ML-r2SCAN+U shifted to the HSE06 gap predicts that F3 In1 Mn1 (space group Pm-3m) has a refractive index at a wavelength of 589 nm of 1.92.

ML-r2SCAN meta-GGA predicts that a neutral N vacancy in In3GeN (space group Cmcm) has a M$_{tot}$(with vacancy) − M$_{tot}$(pristine) of -0.004 μ_B.